## Ba2Sb4Sr (P-4m2)
ML-r²SCAN+rVV10 results
heat of formation: -1.01 eV/atom

## Pd2RhRu (R3m)
ML-r2SCAN results
heat of formation: 0.08 eV/atom

## MnNiRh6 (Pmmn)
ML-r2SCAN results
heat of formation: -0.08 eV/atom

## Ge2NiTc (Cmmm)
ML-r2SCAN results
heat of formation: -0.12 eV/atom

## Sc2In2SbSe2S5 (Pna21)
ML-r²SCAN+rVV10 results
heat of formation: -1.20 eV/atom

## GeHgNa2S4 (I-4)
ML-HSEsol results
heat of formation: -0.76 eV/atom

## Fr2Li2Sb (R-3m)
ML-rev-vdW-DF2 results
heat of formation: -0.37 eV/atom

## AlLa2Ni2 (C2/c)
ML-r2SCAN results
heat of formation: -0.42 eV/atom

## Mn3Si2Ti3 (Cmcm)
ML-r2SCAN results
heat of formation: -0.46 eV/atom

## AgP2RbS8Tl4 (Pc)
ML-r²SCAN+rVV10 results
heat of formation: -0.58 eV/atom

## Au6AgAl (I4/mmm)
ML-r2SCAN results
heat of formation: -0.12 eV/atom

## SSe3Zn4 (Pmm2)
ML-r²SCAN+rVV10 results
heat of formation: -0.86 eV/atom

## TiPbGe (P213)
ML-r2SCAN results
heat of formation: -0.11 eV/atom

## Ca2Fe7Si3 (Cmcm)
ML-r2SCAN results
heat of formation: -0.18 eV/atom

## BaCaO6SrW (P-1)
ML-r2SCAN results
heat of formation: -3.04 eV/atom

## C6Ca3Ga4 (P6/mmm)
ML-r2SCAN results
heat of formation: -0.20 eV/atom

## O6SbScTi (P21/c)
ML-r²SCAN+rVV10 results
heat of formation: -2.87 eV/atom

## Sr2ZrSn8 (Cmc21)
ML-r2SCAN results
heat of formation: -0.36 eV/atom

## Al2H4O2Sr (I4/mmm)
ML-r2SCAN results
heat of formation: -1.40 eV/atom

## HgGa2P3H3Po (Cmc21)
ML-HSEsol results
heat of formation: -0.13 eV/atom

## BiGaSSi (P-4m2)
ML-r²SCAN+rVV10 results
heat of formation: -0.17 eV/atom

## CuLu2Sn (P4/mmm)
ML-PBEsol results
heat of formation: -0.44 eV/atom

## La2Rh2Sn (P63mc)
ML-r2SCAN results
heat of formation: -0.85 eV/atom

## LiBa2Pd (P63/mmc)
ML-r2SCAN results
heat of formation: -0.32 eV/atom